ML estimates (not first-principles results):

ML-r²SCAN run on BaNa2RuF8 (P2/m) finished: hole mass = 29.0 m_e
ML-r²SCAN+rVV10 run on triclinic BaGe14Te11Se4 (P-1) finished: hole mass = 0.304 m_e
ML-r²SCAN run on monoclinic EuSiN2 (P21/c) finished: hole mass = 24.4 m_e
ML-r²SCAN+rVV10, averaged at 300 K run on Na4Sr3Ca9Si4S12 (P1) finished: mean hole mass = 1.87 mₑ